Estimated by a model fitted to DFT

ML-r2SCAN+rVV10 gives fcc Ag(110) with an orthorhombic Cu₃Sn(021) overlayer a work of separation of 1.96 J/m². ML-r2SCAN+rVV10 gives hcp Er(10-10) with a tetragonal Zr₂Ni(110) overlayer a work of separation of 2.99 J/m². ML-r2SCAN+rVV10 predicts that ε-ZnO₂H₂(101) with a scheelite-type HfGeO₄(001) overlayer has a work of separation of 1.08 J/m². ML-r2SCAN+rVV10 gives CsCl-type ThTe(111) with a hexagonal La₁₀Si₈O₃(10-10) overlayer a work of separation of 1.92 J/m². ML-r2SCAN+rVV10 gives tetragonal Si₃Ge(112) [diamond structure (110)] with a SiC(110) (F-43m) overlayer a work of separation of 3.01 J/m². ML-r2SCAN+rVV10 gives I4/m Ti5Se4(110) on Fm-3m ThP(100) a work of separation of 1.06 J/m². ML-r2SCAN+rVV10 predicts that olivine-type BeAl₂O₄(010) with a cubic CoSi(110) overlayer (remark: this method failed a lab check: work of separation) has a work of separation of 1.14 J/m². ML-r2SCAN+rVV10 gives fcc Au(111) with a hexagonal Ti₃Se₄(10-10) overlayer a work of separation of 1.47 J/m². ML-r2SCAN+rVV10 gives rhombohedral Y₆WO₁₂(11-20) with a fcc Pd(110) overlayer (remark: this method failed a lab check: work of separation) a work of separation of 1.36 J/m². ML-r2SCAN+rVV10 predicts that double perovskite Ca₃WO₆(10-1) with a tetragonal Ta₂Ni(101) overlayer (remark: this method failed a lab check: work of separation) has a work of separation of 2.24 J/m². ML-r2SCAN+rVV10 gives Fm-3m NaI(100) on I-4 BAsO4(100) a work of separation of 0.24 J/m². ML-r2SCAN+rVV10 gives SnSe(100) (Pnma) with a tetragonal MoO₂(100) overlayer (remark: this method failed a lab check: work of separation) a work of separation of 0.42 J/m². ML-r2SCAN+rVV10 gives cubic Ti₂C(110) with a bcc V(100) overlayer a work of separation of 4.85 J/m². ML-r2SCAN+rVV10 predicts that rock-salt InTe(110) with a CsCl-type NdCd(110) overlayer has a work of separation of 1.55 J/m². ML-r2SCAN+rVV10 gives tetragonal BaZrN₂(001) with a rhombohedral NaInSe₂(10-14) overlayer a work of separation of 0.8 J/m². ML-r2SCAN+rVV10 predicts that cubic Si(100) with a cubic Ti₂C(100) overlayer (remark: this method failed a lab check: work of separation) has a work of separation of 2.63 J/m². ML-r2SCAN+rVV10 gives body-centered tetragonal In(001) with a tetragonal Mo₅Si₃(110) overlayer a work of separation of 2.38 J/m². ML-r2SCAN+rVV10 gives hexagonal NiAs(10-10) with a rutile RuO₂(100) overlayer a work of separation of 1.24 J/m². ML-r2SCAN+rVV10 gives cubic SrTl(111) with a cubic FeCo(110) overlayer a work of separation of 2.08 J/m². ML-r2SCAN+rVV10 gives tetragonal Mo₅Ge₃(101) with a cubic Ni₃Ge(111) overlayer a work of separation of 3.38 J/m². ML-r2SCAN+rVV10 gives the interface between CuZn(110) and TaB(101) (CrB type) (remark: this method has passed no lab check, and failed one on pairs that react) a work of separation of 3.34 J/m². ML-r2SCAN+rVV10 predicts that oP₁₀-CrB₄(101) with a tetragonal CoPt(001) overlayer has a work of separation of 4.41 J/m². ML-r2SCAN+rVV10 predicts that 1T-PdTe₂(0001) with a cubic TmAu(100) overlayer has a work of separation of 2.51 J/m². ML-r2SCAN+rVV10 predicts that Pnma YCuS2(001) on R-3m RbErO2(10-14) has a work of separation of 0.68 J/m². ML-r2SCAN+rVV10 gives cubic Na₂Se(111) with a hexagonal YCu₅(10-10) overlayer (remark: this method failed a lab check: work of separation) a work of separation of 0.7 J/m². ML-r2SCAN+rVV10 predicts that tetragonal VNi₃(101) with a cubic Nb₃Sn(110) overlayer has a work of separation of 5.13 J/m². ML-r2SCAN+rVV10 predicts that orthorhombic InSbS₃(001) with an orthorhombic ZrGe₂(010) overlayer (remark: this method failed a lab check: work of separation) has a work of separation of 1.58 J/m². ML-r2SCAN+rVV10 gives cubic RbBr(110) with a hexagonal Tm(10-11) overlayer (remark: this method failed a lab check: work of separation) a work of separation of 0.62 J/m². ML-r2SCAN+rVV10 gives MAX-phase Zr₂InN(0001) with an orthorhombic ZrSi(111) overlayer a work of separation of 3.31 J/m². ML-r2SCAN+rVV10 predicts that rhombohedral NdAlO₃(0001) with a tetragonal MgF₂(101) overlayer has a work of separation of 1.52 J/m². ML-r2SCAN+rVV10 gives rhombohedral IrF₃(10-11) with a trigonal BeF₂(10-10) overlayer a work of separation of 1.39 J/m². ML-r2SCAN+rVV10 gives orthorhombic SiSe₂(010) with an orthorhombic Y₃Ge₅(001) overlayer (remark: this method failed a lab check: work of separation) a work of separation of 0.56 J/m².